ML estimates for possibly hypothetical materials (not simulated directly)

[ML-r2SCAN] RbInO2 in R-3m: modulus of rigidity = 50 GPa
[ML-r2SCAN] Cu2NiGaS4 in No. 121: modulus of rigidity = 30 GPa
[ML-r2SCAN] MoO2H2 in R32: modulus of rigidity = 45 GPa
[ML-r2SCAN] La6TeO12 in No. 148: modulus of rigidity = 55 GPa
[ML-PBEsol] Zn3Hg4Ru9N8 in No. 194: modulus of rigidity = 73 GPa
[ML-r2SCAN] SrYMg4Sn4 in No. 71: modulus of rigidity = 23 GPa
[ML-r2SCAN] Zr8TlCu2S9 in No. 57: modulus of rigidity = 50 GPa
[ML-r2SCAN] Ba16O15S in No. 229: modulus of rigidity = 37 GPa
[ML-r2SCAN] CaAlPd in No. 194: modulus of rigidity = 22 GPa
[ML-r²SCAN+U] Ru6V3N11 in No. 5: modulus of rigidity = 120 GPa
[ML-r2SCAN] La12ZnAl3 in No. 123: modulus of rigidity = 21 GPa
[ML-r²SCAN+rVV10] BaCaGeS4 in P21/m: modulus of rigidity = 17 GPa